Surrogate-model predictions

{"compound": "SrSn(010) deposited on Zr(10-10)", "method": "ML-predicted r2SCAN+rVV10", "work of separation [J/m²]": 1.77}
{"compound": "Pa-3 ZnSe2(110) on Cc Cu2SiS3(010)", "method": "ML-predicted r2SCAN+rVV10", "work of separation [J/m²]": 0.54}
{"compound": "Ti2O3(01-12) deposited on Nb(110)", "method": "ML-predicted r2SCAN+rVV10", "work of separation [J/m²]": 2.57}
{"compound": "Im-3m Mo(100) on Pm-3m Na3OCl(100)", "method": "ML-predicted r2SCAN+rVV10", "remark": "this method failed a lab check: work of separation", "work of separation [J/m²]": 2.28}
{"compound": "IrO2(100) deposited on Na3OCl(110)", "method": "ML-predicted r2SCAN+rVV10", "remark": "this method failed a lab check: work of separation", "work of separation [J/m²]": 1.31}
{"compound": "Ru2B3(10-12) deposited on CuAu(101)", "method": "ML-predicted r2SCAN+rVV10", "work of separation [J/m²]": 3.28}
{"compound": "Ti2GaC(0001) deposited on InTe(100)", "method": "ML-predicted r2SCAN+rVV10", "work of separation [J/m²]": 2.97}
{"compound": "film of Ni(111) on HfGeO4(112) (scheelite type)", "method": "ML-predicted r2SCAN+rVV10", "remark": "this method failed a lab check: a work of adhesion's change between two substrates", "work of separation [J/m²]": 2.01}
{"compound": "CaAg(001) deposited on Sb2S3(100)", "method": "ML-predicted r2SCAN+rVV10", "remark": "this method failed a lab check: work of separation", "work of separation [J/m²]": 1.33}
{"compound": "Ir(110) deposited on LaTaO4(100)", "method": "ML-predicted r2SCAN+rVV10", "remark": "this method failed a lab check: work of separation", "work of separation [J/m²]": 2.11}
{"compound": "C2/m CuAl(10-1) on Fm-3m YSe(100)", "method": "ML-predicted r2SCAN+rVV10", "work of separation [J/m²]": 1.62}
{"compound": "P4/mmm CoPt(100) on P4/mbm Nb3B2(110)", "method": "ML-predicted r2SCAN+rVV10", "work of separation [J/m²]": 5.01}
{"compound": "Ir4Si5(10-1) deposited on HfB2(0001)", "method": "ML-predicted r2SCAN+rVV10", "work of separation [J/m²]": 4.65}
{"compound": "P63/mmc Ta2GaC(0001) on R-3m Ba2NF(01-12)", "method": "ML-predicted r2SCAN+rVV10", "remark": "this method failed a lab check: work of separation", "work of separation [J/m²]": 0.88}
{"compound": "Al(111) on NiSi(210) (MnP structure)", "method": "ML-predicted r2SCAN+rVV10", "remark": "this method has passed no lab check, and failed one on pairs that react", "work of separation [J/m²]": 2.48}
{"compound": "I4/m Ba2CaWO6(001) on Fd-3m ZnGa2O4(100)", "method": "ML-predicted r2SCAN+rVV10", "work of separation [J/m²]": 2.08}
{"compound": "MgPd(111) deposited on TiRu(100)", "method": "ML-predicted r2SCAN+rVV10", "work of separation [J/m²]": 3.59}
{"compound": "P63/mmc PdTe(10-10) on P4/nmm NdOCl(001)", "method": "ML-predicted r2SCAN+rVV10", "remark": "this method failed a lab check: work of separation", "work of separation [J/m²]": 0.22}
{"compound": "P21/c SrNb2O6(101) on P63/mmc WSe2(0001)", "method": "ML-predicted r2SCAN+rVV10", "work of separation [J/m²]": 0.28}
{"compound": "BaNbO3(100) deposited on V3Sn(110)", "method": "ML-predicted r2SCAN+rVV10", "work of separation [J/m²]": 3.89}
{"compound": "ScVO4(101) deposited on orthorhombic CaSnO3(010)", "method": "ML-predicted r2SCAN+rVV10", "work of separation [J/m²]": 1.45}
{"compound": "R-3m HgIn(01-12) on Im-3m Mo(110)", "method": "ML-predicted r2SCAN+rVV10", "work of separation [J/m²]": 2.66}
{"compound": "ZrH2(112) deposited on V3B2(110)", "method": "ML-predicted r2SCAN+rVV10", "work of separation [J/m²]": 3.28}
{"compound": "NiAs(10-10) deposited on SrCaSi(100)", "method": "ML-predicted r2SCAN+rVV10", "remark": "this method failed a lab check: work of separation", "work of separation [J/m²]": 1.74}
{"compound": "Cu3NbSe4(100) deposited on Cu2CdGeSe4(001)", "method": "ML-predicted r2SCAN+rVV10", "work of separation [J/m²]": 0.82}
{"compound": "trigonal La2O3(01-11) deposited on NdAlO3(10-14)", "method": "ML-predicted r2SCAN+rVV10", "work of separation [J/m²]": 1.45}
{"compound": "YNiSb(110) deposited on orthorhombic perovskite BaTiO3(010)", "method": "ML-predicted r2SCAN+rVV10", "work of separation [J/m²]": 1.6}
{"compound": "hexagonal MoS2(0001) deposited on AlInAs2(112) [zincblende (110)]", "method": "ML-predicted r2SCAN+rVV10", "work of separation [J/m²]": 0.25}
{"compound": "MgPd(110) deposited on AgI(110)", "method": "ML-predicted r2SCAN+rVV10", "remark": "this method failed a lab check: work of separation", "work of separation [J/m²]": 1}
{"compound": "Y2C(10-14) deposited on Zr5Te4(100)", "method": "ML-predicted r2SCAN+rVV10", "work of separation [J/m²]": 0.96}
{"compound": "LuRh2(100) deposited on HfB2(0001)", "method": "ML-predicted r2SCAN+rVV10", "work of separation [J/m²]": 4.97}
{"compound": "Pm-3m ThRh3(100) on Pm-3m BaZrO3(110)", "method": "ML-predicted r2SCAN+rVV10", "remark": "this method failed a lab check: work of separation", "work of separation [J/m²]": 1.63}